Q: What does ML-r2SCAN+rVV10 give for Ba6ZnN2 [C2/m, No. 12]?
A: The ΔEf is -0.42 eV per atom.

Q: What does ML-r2SCAN give for crystalline MoW on amorphous SiO2 (remark: a learned potential made the glass)?
A: The unrelaxed Wad is 1.66 J m⁻².